compound	space group	system	functional	remark	result
NiCaSi2O6(110) surface	C2/c	-	an ML model of the study of adsorption in HSE06 (starting from r2SCAN's structures)	-	HSE06 ΔE_ads(O) 3.16 eV
Sn4Se7 (tin selenide)	C2	V_Sn⁰ center, tin-rich environment	ML-r2SCAN+rVV10	-	formation enthalpy 1.11 eV
amorphous Si87Al8B5 oxynitride with 23% N	-	-	ML-r2SCAN with HSE06's shift	a learned potential made the glass; this method failed a lab check	predicted optical band gap Eg from the Tauc plot 5.78 eV
MnVCl4 (manganese vanadium chloride)	Imma	-	ML-r2SCAN+U	-	CBM effective mass 2.50 m_e
Pm3TlC (promethium thallium carbide)	Pm-3m	(110) face	ML-r2SCAN+rVV10	-	surface energy per unit area 1.26 J m⁻²
C5H4CuN2O6Hf	P21/c	-	ML-r2SCAN+rVV10	-	CBM effective mass 19.8 m_e
Bi2O2S	C2/c	-	ML-r2SCAN and r2SCAN+rVV10	-	clamped-ion dielectric permittivity ε(∞) 8.6
Sc5ZrIn4	Pmmm	-	ML-r²SCAN	-	shear modulus μ 38.9 GPa
La2Ni3 on Si(111)	-	-	ML-r²SCAN	-	areal energy density of the interface -1.38 J m⁻²
CuCd2BSeS3	P-1	-	ML-r²SCAN	-	effective mass of holes 1.42 m_e
Rh5MnCu4	P4/mmm	-	ML-r²SCAN	-	compression modulus 203 GPa
NaBiCl4O12	P1	V_Na center	ML-HSE06	further charges may be stable	(-/0) acceptor level above the valence band 0.70 eV